Estimated by a model fitted to DFT

ML-predicted r²SCAN+rVV10 predicts that the IrGe₄(0001) [P3₁21]/Ti₂AlC(0001) [P6₃/mmc] interface has a work of separation of 4.28 J/m².

ML-predicted r²SCAN+rVV10 predicts that the Nb(110) [Im3̄m]/BaTiO₃(100) [P4mm] interface (remark: this method failed a lab check: work of separation) has a work of separation of 2.78 J/m².

ML-predicted r²SCAN+rVV10 gives the TiRe(111) [Pm3̄m]/W(111) [Im3̄m] interface a work of separation of 8.57 J/m².

ML-predicted r²SCAN+rVV10 predicts that Pnma PtGe(001) on I41/amd ScVO4(101) (remark: this method failed a lab check: work of separation) has a work of separation of 0.71 J/m².

ML-predicted r²SCAN+rVV10 gives the LaN(100) [Fm3̄m]/Cu₃NbS₄(110) [P4̄3m] interface a work of separation of 1.03 J/m².

ML-predicted r²SCAN+rVV10 predicts that P42/nmc Nb4O5(201) on Pm-3m Ba3SnO(111) has a work of separation of 1.67 J/m².

ML-predicted r²SCAN+rVV10 gives P4/mmm FePd(101) on Pnnm PtO2(100) (remark: this method failed a lab check: work of separation) a work of separation of 3.82 J/m².

ML-predicted r²SCAN+rVV10 predicts that the Cu₃Sn(021) [Pmmn]/Cr(100) [Im3̄m] interface has a work of separation of 2.73 J/m².

ML-predicted r²SCAN+rVV10 predicts that P4/mmm TiAlN2(001) [rock salt (100)] on P63/mcm Ti5Si3(10-10) has a work of separation of 3.48 J/m².

ML-predicted r²SCAN+rVV10 gives the TiAl(001) [P4/mmm]/Pt₂Si₃(101̄0) [P6₃/mmc] interface a work of separation of 4.01 J/m².

ML-predicted r²SCAN+rVV10 predicts that the BaPbO₃(121) [Imma]/NiO(100) [Fm3̄m] interface has a work of separation of 1.16 J/m².

ML-predicted r²SCAN+rVV10 gives Pt(111) on Pd2Si(11−21) (Fe2P structure) (remark: this method has passed no lab check, and failed one on pairs that react) a work of separation of 3.86 J/m².

ML-predicted r²SCAN+rVV10 predicts that the In(001) [I4/mmm]/Ca(111) [Fm3̄m] interface has a work of separation of 1.64 J/m².

ML-predicted r²SCAN+rVV10 gives the HoHg(111) [Pm3̄m]/PdCu₃(111) [Pm3̄m] interface a work of separation of 3.01 J/m².

ML-predicted r²SCAN+rVV10 gives the Na(110) [Im3̄m]/LaMg(110) [Pm3̄m] interface a work of separation of 0.79 J/m².

ML-predicted r²SCAN+rVV10 gives the ScNiBi(100) [F4̄3m]/RbF(100) [Fm3̄m] interface a work of separation of 0.54 J/m².

ML-predicted r²SCAN+rVV10 gives P6/mmm YbSi2(10-11) on P4mm BaTiO3(110) (remark: this method failed a lab check: work of separation) a work of separation of 1.51 J/m².

ML-predicted r²SCAN+rVV10 predicts that the Zr₅Te₄(100) [I4/m]/SrRuO₃(100) [Pnma] interface has a work of separation of 2.01 J/m².

ML-predicted r²SCAN+rVV10 predicts that P4/nmm Ta2Se(001) on Cmce KO(111) (remark: this method failed a lab check: work of separation) has a work of separation of 0.3 J/m².

ML-predicted r²SCAN+rVV10 gives P6322 Ni3N(11-21) on P6/mmm ScB2(10-11) a work of separation of 3.74 J/m².

ML-predicted r²SCAN+rVV10 gives I4/mmm TiAl3(101) on P4/mbm Nb3Si2(111) a work of separation of 3.83 J/m².

ML-predicted r²SCAN+rVV10 predicts that the Ti₂C(100) [Fd3̄m]/Ba₂PbO₄(001) [I4/mmm] interface (remark: this method failed a lab check: work of separation) has a work of separation of 3.83 J/m².

ML-predicted r²SCAN+rVV10 predicts that a La(001)/Y₂Si₂O₇(111) (thortveitite structure) stack (remark: this method failed a lab check: a work of adhesion's change between two substrates) has a work of separation of 1.34 J/m².

ML-predicted r²SCAN+rVV10 gives the Y₄C₅(110) [Pbam]/Ta₂N(101̄0) [P3̄1m] interface a work of separation of 2.93 J/m².

ML-predicted r²SCAN+rVV10 predicts that R-3m PtCoO2(11-20) on Pbcn AlTaO4(010) (remark: this method failed a lab check: work of separation) has a work of separation of 1.87 J/m².

ML-predicted r²SCAN+rVV10 predicts that the TiH₂(112) [I4/mmm]/FeRh(100) [Pm3̄m] interface has a work of separation of 3.22 J/m².

ML-predicted r²SCAN+rVV10 predicts that Fd-3m LuRh2(110) on P42/mnm V8N(100) has a work of separation of 5.21 J/m².

ML-predicted r²SCAN+rVV10 gives the Ag₂F(011̄1) [P3̄m1]/SnF₃(100) [Fm3̄m] interface (remark: this method failed a lab check: work of separation) a work of separation of 0.5 J/m².

ML-predicted r²SCAN+rVV10 predicts that Fm-3m HoTe(100) on F-43m GaP(100) (remark: this method failed a lab check: work of separation) has a work of separation of 1.18 J/m².

ML-predicted r²SCAN+rVV10 predicts that R-3m Bi(0001) on P-31c Ti3O(0001) has a work of separation of 1.55 J/m².

ML-predicted r²SCAN+rVV10 gives P6/mmm YSi2(10-11) on Pnnm InS(010) (remark: this method failed a lab check: work of separation) a work of separation of 1 J/m².

ML-predicted r²SCAN+rVV10 gives the Ta₂B(001) [I4/mcm]/Co(101̄0) [P6₃/mmc] interface a work of separation of 4.85 J/m².